| Compound | Space group | Case | Functional | Remark | Result |
|---|---|---|---|---|---|
| Co5Pt6Hf | Immm, #71 | - | ML-r2SCAN meta-GGA | - | shear modulus G 93 GPa |
| La3Co2Si2N3 | I4/mmm, #139 | - | ML-HSE06 hybrid DFT | - | predicted Eg 0.00 eV |
| AgLiMg4Al10Te20 | I-4, #82 | - | ML-r²SCAN+rVV10 | - | bulk modulus K 33.5 GPa |
| HgMnAl4Te8 | P-4 | - | ML-r²SCAN+rVV10 and HSE06 | - | static dielectric constant ε0 10.2 |
| Tb7GdZr7NiGe9 | I4/mmm | - | ML-r2SCAN meta-GGA | - | shear modulus G 55 GPa |
| zinc oxide (10-10)–ErGa2 interface | - | - | ML-r2SCAN meta-GGA | - | areal energy density of the interface -1.73 J/m² |
| AlSi2SnGe10 | P1, #1 | - | ML-HSE06 hybrid DFT | - | predicted Eg 0.00 eV |
| Sr6MgCdO8 | P-3m1, #164 | - | ML-r²SCAN+U | - | direction-averaged coefficient of linear thermal expansion (CLTE) at 300 K 14.1 ×10⁻⁶ K⁻¹ |
| CeZn4Cd (111) | F-43m, #216 | - | ML-RPBE | - | chlorine adsorption energy calculated with the RPBE functional -1.75 eV |
| BaIn2 | P63/mmc, #194 | Ba–In antisite pair, charge: 0 | ML-r2SCAN meta-GGA | - | formation energy of a close antisite pair 2.68 eV |
| Te-Ge-Sb-Se glass (28 at.% Ge, 24 at.% Sb and 17 at.% Se, balance Te) | - | - | ML-r²SCAN+D3 | a learned potential made the glass | formation energy per atom (ΔEf) 0.00 eV atom⁻¹ |
| Ba2Ca3Bi4 | P21/c, #14 | - | ML-evGW0 | - | predicted Eg 0.76 eV |
| YLaON glass (37 at.% Y, 7 at.% La, 35.8 at.% O and 20.1 at.% N) | - | - | ML-r²SCAN with HSE06's shift | a learned potential made the glass; this method failed a lab check | predicted Tauc optical gap 3.02 eV |
| Ra4TiGeF16 | P-1, #2 | In_Ge defect | ML-r²SCAN with HSE06 band edges | further charges may be stable | (0/-1) thermodynamic transition level above the valence band edge 2.08 eV |
| Ca2YCu5S6 (010) | C2/m, #12 | from the bulk band edges | ML-r2SCAN meta-GGA | - | VBM depth below vacuum 4.33 eV |
| LiBaAs | P63/mmc, #194 | - | ML-r2SCAN meta-GGA | - | isotope-pure κph at T = 300 K, averaged over directions (BTE, r2SCAN) 3.07 W/m·K |